Approximate values: calculated results with some random noise added.

For a (11-23) grain boundary in Ru, second form, with S in hole 2, the approximate DFT-r2SCAN segregation energy per defect is -2.2 eV.
For reference, the approximate DFT-r2SCAN segregation energy per defect for the Cl-decorated W Σ9(114) grain boundary (GB variant 2, interstitial site 2 plus the roomy substitutional site) is -2.82 eV.
The approximate r2SCAN (VASP, on a learned potential's structure, grain ang: 13.5, mesh ang: 32, relaxed ang: 10) data give the segregation energy per defect for Cu Σ3(110) twist GB with a V_Cu vacancy (loose site) as about -0.34 eV.
When a Σ9(114) grain boundary in W with its roomy atom taken out is treated with approximate r2SCAN (Ansatz, on a learned potential's structure, mesh ang: 24, spin orbit: True), the segregation energy per defect is -3.55 eV.
Based on approximate r2SCAN (VASP, on a learned potential's structure, cutoff ev: 450, mesh ang: 32, semicore: True), the segregation energy per defect for Ru (10-15) GB (form 2) + tight-site vacancy is estimated at -1.7 eV.
Density functional theory with approximate DFT-r2SCAN puts the segregation energy per defect for a Σ7 (123) boundary in molybdenum with carbon occupying interstitial position 1 at -1.91 eV.
For a Σ9(114) grain boundary in W with O in hole 1, the segregation energy per defect expected from approximate HSE06 (Ansatz, on a learned potential's structure, coarse mesh) is about -2.22 eV.
As for a Ru (10-15) grain boundary with interstitial S at site 3 and substitutional O at the loose site, the segregation energy per defect with approximate HSE06 (VASP, on a learned potential's structure, coarse mesh) comes out at -1.38 eV.
